Estimates for ideal, clean interfaces

Calculations on cubic ZnSe$_{2}$(110)/t-ZrO$_{2}$(100) with ML-r2SCAN+rVV10 yield a separation work of 0.66 J/m².
Calculations on CrSi2-type NbGe$_{2}$(0001)/hexagonal CuS(0001) with ML-r2SCAN+rVV10 yield a separation work of 1.86 J/m².